Predictions of a model fitted to DFT for possibly hypothetical materials

orthorhombic Ni8GeIr2 [Immm, #71] was studied in ML-r2SCAN, where its real dielectric function ε_1(633 nm) equals -12.4.